{"formula": "InAs/Al0.875Ga0.125As0.625Sb0.375 on InP(001)", "xc": "ML-HSE06 + spin-orbit coupling", "remark": "this method failed a lab check", "electron barrier from the first layer into the second [eV]": 1.05}
{"formula": "interface of In0.1875Al0.625Ga0.1875N with AlxGa1−xN (x = 0.3125) on a (0001) AlN substrate", "xc": "ML-HSE06 + spin-orbit coupling", "remark": "this method failed a lab check", "electron barrier from the first layer into the second [eV]": 0.31}
{"formula": "interface of ZnxCd1−xSe (x = 0.1875) with AlxGa1−xAs (x = 0.75) on a (001) GaAs substrate", "xc": "ML-HSE06 + spin-orbit coupling", "remark": "this method failed a lab check", "electron barrier from the first layer into the second [eV]": 0.93}
{"formula": "GaSb/ZnS0.375Te0.625 on InP(001)", "xc": "ML-HSE06 + spin-orbit coupling", "remark": "this method failed a lab check", "electron barrier from the first layer into the second [eV]": 0.02}
{"formula": "interface of AlAs1−xPx (x = 0.125) with In0.1875Ga0.8125As0.1875Sb0.8125 on a (001) InP substrate", "xc": "ML-HSE06 + spin-orbit coupling", "remark": "this method failed a lab check", "electron barrier from the first layer into the second [eV]": 0.10}
{"formula": "interface of AlAs0.625P0.1875Sb0.1875 with Cd0.1875Mg0.8125S0.9375Te0.0625 on a (001) GaAs substrate", "xc": "ML-HSE06 + spin-orbit coupling", "remark": "this method failed a lab check", "electron barrier from the first layer into the second [eV]": 0.01}
{"formula": "interface of Si1−xGex (x = 0.25) with ZnSe on a (001) GaAs substrate", "xc": "ML-HSE06 + spin-orbit coupling", "remark": "this method failed a lab check", "electron barrier from the first layer into the second [eV]": 0.43}
{"formula": "In0.1875Al0.4375Ga0.375As/Al0.6875Ga0.3125As on GaAs(001)", "xc": "ML-HSE06 + spin-orbit coupling", "remark": "this method failed a lab check", "electron barrier from the first layer into the second [eV]": 0.04}
{"formula": "interface of GaAs with AlxGa1−xAs (x = 0.4375) on a (001) In0.48Ga0.52As substrate", "xc": "ML-HSE06 + spin-orbit coupling", "remark": "this method failed a lab check", "electron barrier from the first layer into the second [eV]": 0.41}
{"formula": "Cd0.4375Mg0.5625S/Zn0.75Mg0.25Se on InP(110)", "xc": "ML-HSE06 + spin-orbit coupling", "remark": "this method failed a lab check", "electron barrier from the first layer into the second [eV]": 0.01}
{"formula": "interface of In0.5Al0.125Ga0.375As with Zn0.5Mg0.5Se0.8125Te0.1875 on a (110) GaSb substrate", "xc": "ML-HSE06 + spin-orbit coupling", "remark": "this method failed a lab check", "electron barrier from the first layer into the second [eV]": 0.83}
{"formula": "interface of In0.25Al0.6875Ga0.0625N with AlxGa1−xN (x = 0.0625) on a (0001) GaN substrate", "xc": "ML-HSE06 + spin-orbit coupling", "remark": "this method failed a lab check", "electron barrier from the first layer into the second [eV]": 0.03}